Estimated by a model fitted to DFT

Calculations on P6₂22 NbSi₂(10-11)/Cmcm ScSi(001) with estimated r²SCAN+rVV10 yield a work of separation of 2.27 J/m².